The numbers that follow are not calculations or measurements: all are machine-learned estimates of what the specified method would give. Some random noise has been added.

Method: ML-estimated HSE06; property: trap binding energy (last interstitial only, all species neutral, positive if trapped); structure: a vacant site bordered by two Mg in substitutional positions in diamond cubic Si (Fd-3m) with an extra Mn atom between lattice sites attached; value: 2.4 eV.
Modelling the Mo(110)-on-Sr-terminated SrHfO3(010) interface carrying 3.0e14 atoms/cm² of Zr (remark: not checked against measurements) with ML-estimated r2SCAN, one finds that the work of separation (relaxed, with the impurity staying on whichever surface gives the lower energy) is 1.22 J/m^2.
We consider interstitial N next to interstitial Pd in HfZrO4 (Pc, an ordered alloy), for which the ML-estimated HSE06 E_bind (neutral defects, positive means attraction) is about 4.2 eV.
At the ML-estimated HSE06 level, the binding energy (positive if they attract) (between neutral defects) for Na on Sn's site next to interstitial Sc in rutile SnO2 (P42/mnm) is 7.5 eV.
Going by ML-estimated r2SCAN, the interfacial segregation energy for Mg occupying one Si site at the boundary between SiGe(001) and a film of Sr (fcc) (remark: an idealized interface) should be -1.6 eV.
[ML-estimated r2SCAN] The segregation energy per dopant atom for Be occupying one Si site at an interface site in the Bi/Si(001) stack (remark: an idealized interface) is about -1.6 eV.
System: the tungsten-phosphorus pair (W_Cd–P_Cd) in cubic cadmium(II) telluride; functional: ML-estimated HSE06; pairing energy (positive if bound) for neutral pair from neutral constituents: 0.8 eV.
The predicted interstitial trapping energy for the C interstitial trapped by a vacancy with one As on neighbouring lattice sites in germanium (remark: all defects neutral), using ML-estimated HSE06, is 3.79 eV.
If you need the binding energy (positive if they attract) (between neutral defects) for a nearest-neighbor F_O–Zn_Al pair in rhombohedral LaAlO3, ML-estimated HSE06 gives 4.83 eV.
The predicted best-site segregation energy for a single Hf interstitial at the plane of contact between WGe2 and Si(001) (remark: an idealized interface), using ML-estimated r2SCAN, is -3.1 eV.
Estimated pairing energy for neutral defects (positive = bound) for Ca incorporated on the B sublattice adjacent to Ru at an interstitial site in c-boron nitride (ML-estimated HSE06): about 5.9 eV.
Based on ML-estimated HSE06, the complex binding energy for neutral pair from neutral constituents (energy cost of separating the pair) for the Sc-Ca pair (Sc$_{\mathrm{Si}}$–Ca$_{\mathrm{Ge}}$) in zinc-blende Si$_{0.5}$Ge$_{0.5}$ (an ordered alloy) is estimated at 2.29 eV.
System: a monovacancy with three P and one Sb substituted in its first shell in Ge; functional: ML-estimated HSE06; full dissociation energy (cost of separating the cluster into a vacancy and individual dopants, all neutral): 6.1 eV.
ML-estimated r2SCAN | an overlayer of Pd(001) on MoC(10-10) with an amount of O equivalent to 2/3 ML at the buried interface (remark: not checked against measurements) | relaxed film-substrate work of separation | about 0.91 J/m^2
